Rough figures, taken from calculations and perturbed at random

Al2O3 (space group C2/m), Zn migration by the interstitial mechanism, θ-phase, charge 0 | approximate r2SCAN | migration barrier (along [0 1 0]) 0.27 eV
Rh, Cr_Rh–V_Rh pair, fcc | approximate r2SCAN | migration enthalpy (in all three dimensions) 1.31 eV
InGaZnO4 (space group P2/m), vanadium migration by the interstitial mechanism, ordered crystalline, charge +2, unpaired electrons: 3 | approximate r2SCAN meta-GGA (remark: In r2SCAN a form with the displaced host atom further from the guest, or the host further rearranged, lies up to 0.3 eV below the lowest compact form; At the lowest form or the saddle a carrier is only weakly bound, and spreads over much of the supercell) | energy barrier for migration along [0 1 0] 1.51 eV
WS2 (space group P63/mmc), Ti migration by the interstitial mechanism, bulk 2H, charge +1, unpaired electrons: 3 | approximate r2SCAN | energy barrier for diffusion (excluding formation) (within the (0 0 1) plane) 1.07 eV
wurtzite ZnO, S on O moving with a neighbouring V_O carrying total charge +2 | approximate HSE06 | migration barrier (within the (0 0 1) plane) 1.78 eV
Au (space group Fm-3m), H on interstitial sites, fcc | approximate r2SCAN | energy barrier for diffusion (excluding formation) (in all three dimensions) 0.45 eV
ZrO2 (space group P21/c), Y hopping via vacancies, monoclinic, on Zr's site, paired with a vacancy of Zr, charge -5 | approximate r2SCAN (remark: The guest and the vacancy have formal charges of one sign, so they may repel, and be kept together only by the definition) | long-range migration barrier (along [0 0 1]) 2.28 eV
WSe2 (space group P63/mmc), 0 state of Pt on interstitial sites, bulk 2H | approximate r2SCAN | migration barrier (within the (0 0 1) plane) 1.57 eV
bcc Mo, Ag_Mo + V_Mo complex | approximate r2SCAN | rate-limiting migration barrier (in all three dimensions) 1.38 eV
bulk hexagonal BN, O_int carrying total charge -2 | approximate r2SCAN | diffusion barrier (within the (0 0 1) plane) 0.71 eV
bcc Ta, vacancy-mediated vanadium diffusion on the tantalum sublattice | approximate r2SCAN meta-GGA | E_mig for 3D diffusion 1.01 eV
polar orthorhombic HfO2, Mg on interstitial sites, q = +2 | approximate HSE06 | migration enthalpy (along [0 0 1]) 2.67 eV
GaAs, Sc_Ga-V_Ga pair [-3], zinc-blende | approximate r2SCAN | energy barrier for diffusion (excluding formation) (in all three dimensions) 1.89 eV
AlN (space group P63mc), interstitially diffusing Hf in charge state +2, wurtzite | approximate HSE06 | migration barrier (within the (0 0 1) plane) 2.02 eV